Machine-learning estimates, not calculations

| Formula | Functional | Remark | Result |
|---|---|---|---|
| LiGaO2(100)–CuAu(101) interface | ML-predicted r2SCAN+rVV10 | this method failed a lab check: a work of adhesion's change between two substrates | ideal work of separation (W_sep) 1.44 J/m^2 |
| bcc W(110) on a tetragonal Ca4As2O(001) substrate | ML-predicted r2SCAN+rVV10 | this method failed a lab check: work of separation | separation work 1.5 J/m^2 |
| R-3m Sr3V2O8(0001) on I4/mmm Sr3Ti2O7(001) | ML-predicted r2SCAN+rVV10 | - | separation work 0.79 J/m^2 |
| Nb2O5(111)–Ce(111) interface | ML-predicted r2SCAN+rVV10 | this method failed a lab check: a work of adhesion's change between two substrates | ideal work of separation (W_sep) 2.76 J/m^2 |
| tetragonal Pr2O2Te(103) on a hexagonal SrP(10-10) substrate | ML-predicted r2SCAN+rVV10 | - | separation work 1 J/m^2 |
| antiperovskite Ti3AlN(100) on a cubic TiNiSn(110) substrate | ML-predicted r2SCAN+rVV10 | this method failed a lab check: work of separation | separation work 3 J/m^2 |
| cubic TiIr3(110) on a C15 YRh2(110) substrate | ML-predicted r2SCAN+rVV10 | - | separation work 5.16 J/m^2 |
| antifluorite K2Te(111) on a trigonal SrMg2Bi2(0001) substrate | ML-predicted r2SCAN+rVV10 | - | separation work 0.39 J/m^2 |